Neural-network predictions for real and hypothetical materials (not first-principles results):

InTa3O9 [Pnma], substitutional Nb impurity at the Ta site (NbTa) / ML-r2SCAN with HSE06 band edges (remark: further charges may be stable) / transition level above valence band (0/-1): 3.75 eV
Cs2HfCl4F2 [C2/m], substitutional Gd impurity at the Cs site (GdCs) / ML-HSE (remark: further charges may be stable; 4f levels left out) / transition level above valence band (0/-1): 5.95 eV
AgBiSe2 [R-3m], C on Bi's site / ML-r2SCAN with HSE06 band edges (remark: further charges may be stable) / transition level above valence band (0/-1): 0.02 eV
Ca2Mg2GeSi [P4mm], vacant Mg site (VMg) / ML-HSE (remark: further charges may be stable) / transition level above valence band (0/-1): 0.00 eV
Ca3Zn3Te2O12 [Ia-3d], substitutional As impurity at the Te site (AsTe) / ML-r2SCAN with HSE06 band edges (remark: further charges may be stable) / transition level above valence band (0/-1): 1.35 eV
NaScSeS [I212121], Na vacancy / ML-DD-RSH-CAM (remark: further charges may be stable) / transition level above valence band (0/-1): 0.16 eV
Ca3In2Ga4Se12 [Fddd], antisite In on the Se sublattice (InSe) / ML-HSE (remark: further charges may be stable) / transition level above valence band (0/-1): 1.93 eV
Li3VO4 [C2/c], Si on V's site / ML-r2SCAN with HSE06 band edges (remark: further charges may be stable) / transition level above valence band (0/-1): 1.67 eV
Ba3Al4O9 [P-1], substitutional N impurity at the O site (NO) / ML-DD-RSH-CAM (remark: further charges may be stable) / transition level above valence band (0/-1): 4.09 eV
CsCo2Se2 [I4/mmm], substitutional Br impurity at the Se site (BrSe) / ML-r2SCAN with HSE06 band edges (remark: further charges may be stable) / transition level above valence band (0/-1): 1.30 eV
MgZnO2 [Pmc21], substitutional Li impurity at the Zn site (LiZn) / ML-DD-RSH-CAM (remark: further charges may be stable) / transition level above valence band (0/-1): 2.27 eV
zinc germanate (Zn2GeO4) [Pnma], substitutional Pd impurity at the Zn site (PdZn) / ML-HSE (remark: further charges may be stable) / transition level above valence band (0/-1): 3.53 eV
MgB2Se4 [Cccm], native Se interstitial (Se_i) / ML-r2SCAN+rVV10 with HSE06 band edges (remark: further charges may be stable) / transition level above valence band (0/-1): 2.00 eV
Cu8P2S5 [P2], native P interstitial (P_i) / ML-r2SCAN+rVV10 with HSE06 band edges (remark: further charges may be stable) / transition level above valence band (0/-1): 0.83 eV
alpha-calcium fluoride, substitutional O impurity at the F site (OF) / ML-r2SCAN with HSE06 band edges (remark: further charges may be stable) / transition level above valence band (0/-1): 4.26 eV
BaPdWO6 [P-42m], vacant O site (VO) / ML-r2SCAN with HSE06 band edges (remark: further charges may be stable) / transition level above valence band (0/-1): 1.81 eV
SrSm2CdO5 [P4/mbm], native O interstitial (O_i) / ML-HSE (remark: further charges may be stable; 4f levels left out) / transition level above valence band (0/-1): 1.42 eV
barium selenide (BaSe) [Pnma], substitutional O impurity at the Se site (OSe) / ML-r2SCAN+rVV10 with HSE06 band edges (remark: further charges may be stable) / transition level above valence band (0/-1): 2.91 eV
YLa₃O₆ [R3̄], Mn-for-Y substitution / ML-r2SCAN with HSE06 band edges (remark: further charges may be stable) / transition level above valence band (0/-1): 2.90 eV
Ba4Ce2BiNbO12 [R-3], substitutional C impurity at the Bi site (CBi) / ML-r2SCAN with HSE06 band edges (remark: further charges may be stable) / transition level above valence band (0/-1): 2.47 eV
CdZnAs2 [Imma], Si on As's site / ML-DD-RSH-CAM (remark: further charges may be stable) / transition level above valence band (0/-1): 0.00 eV
Gd3Y5O12 [R-3], substitutional Cr impurity at the Gd site (CrGd) / ML-DD-RSH-CAM (remark: further charges may be stable) / transition level above valence band (0/-1): 5.14 eV
Sr2GaAlTe5 [Cmc21], substitutional Li impurity at the Sr site (LiSr) / ML-r2SCAN+rVV10 with HSE06 band edges (remark: further charges may be stable) / transition level above valence band (0/-1): 0.20 eV
Mg2Mo3O8 [P63mc], interstitial H atom (H_i) / ML-HSE (remark: further charges may be stable) / transition level above valence band (0/-1): 2.73 eV